ML estimates for real and hypothetical materials (not calculations).

Task: estimate the ML-DFT-r2SCAN result for In$_{3}$Ga$_{6}$Si$_{2}$CS$_{18}$ (P-1, #2) (remark: without LO-TO splitting).
Answer: top optical phonon 726 cm-1